Machine-learning estimates, not calculations

formula; symmetry; system; method; result
monoclinic HfO2; P21/c; Ag on Hf's site next to Mn on Hf's site; estimated HSE06 hybrid DFT; pair binding energy (positive if bound) for Fermi level at the host's own trapped hole's level -0.01 eV
HfZrO4; Pc; N on O's site next to Na on Hf's site, an ordered alloy; surrogate HSE06 hybrid DFT; pair binding energy (positive if bound) for N_{O}[+1] + Na_{Hf}[−3] -> (N_{O}–Na_{Hf})[−2] 1.02 eV